ML WSe2 covered by a-Lu0.6B0.4O1.5 / ML-r2SCAN with hybrid band edges (remark: a learned potential made the glass; this method failed a lab check) / electron barrier 2.4 eV